The ML-estimated workfunction of Yb$_{0.9}$Ce$_{0.1}$ lies near 2.39 electron-volts. The ML-estimated workfunction of Re$_3$CuGd$_8$O$_{19}$ lies near 4.10 electron-volts. The ML-estimated workfunction of GeHf$_2$Se$_5$ lies near 3.80 electron-volts.